Surrogate-model predictions

{"compound": "rhombohedral LaAlO3", "space_group": "R-3c", "system": "interstitial Cu next to interstitial Li", "method": "ML-HSE06", "remark": "shallow levels aren't counted", "(3+/4+) thermodynamic transition level below the conduction band edge [eV]": 4.9}